Formula & Space group & System & Functional & Remark & Result \\
\hline
Ge4Ir2Pt3Rh12 & P63/m & - & ML-r²SCAN & - & plasma frequency 2.8 eV \\
C₁₀H₁₄ClN₃O₂ & Cc & (331̄) surface plane & ML-r2SCAN+rVV10 & - & ionization energy 5.6 eV \\
hexagonal Zn (0001) covered by trigonal Te (101̄0) & - & - & ML-r2SCAN+rVV10 & this method failed a lab check & work of separation 0.6 J/m² \\
V₄W₃Se₁₂ & Pmm2 & neutral missing Se atom (Va_Se), in the selenium-rich limit & ML-r2SCAN+rVV10 & - & formation energy 2.9 eV \\
BeCdTe₂ & Pmc2₁ & vacancy-mediated Be self-diffusion, ion charge: 2, path: the easiest & ML-r2SCAN+rVV10 on a learned potential's paths & - & migration barrier 1.3 eV \\
amorphous Ni75In14Zr8Bi3 oxide & - & - & ML-r²SCAN & a learned potential made the glass & static dielectric constant 15 \\
ordered CaTe₀.₅Se₀.₂₅S₀.₂₅ & P2/m & - & ML-r2SCAN+rVV10 & - & hole mass 0.6 m_e \\
hexagonal Ti₅Si₃ (101̄0) covered by orthorhombic OsP₂ (101) & - & - & ML-r2SCAN+rVV10 & this method failed a lab check & work of separation 4.6 J/m² \\
BaAg₂Sn₂ & I4/mmm & neutral missing Sn atom (VSn), in the tin-rich limit & ML-r²SCAN & - & formation energy 1.4 eV \\
ZnPt₃Nb₂O₉ & P3c1 & - & ML-r2SCAN+U & - & formation energy -1.7 eV/atom \\
R3m BaTiO3(11-20) on P21/c XeF3(11-1) & - & - & ML-r2SCAN+rVV10 with HSE06 band edges & - & valence offset (film less substrate) 1.0 eV \\
HfZr2Sb & I-4 & (110) surface & ML-RPBE & - & adsorption energy of O by RPBE -3.0 eV \\
IrTe₂ contact to 1L HfSe₂ & - & - & ML-r2SCAN+rVV10 & - & unrelaxed work of separation 0.3 J/m² \\
BaMgSiIr₂O₈ & P2₁ & (001) surface plane, from the bulk band edges & ML-r²SCAN & - & ionization energy 3.4 eV \\
orthorhombic Si₂N₂O (110)/hexagonal MoS₂ (0001) & - & - & ML-r2SCAN+rVV10 with HSE06 band edges & - & valence offset (film less substrate) -1.2 eV \\
Sc2Ti15AuN17 & Amm2 & (010) surface & ML-RPBE & - & adsorption energy of N by RPBE 0.7 eV \\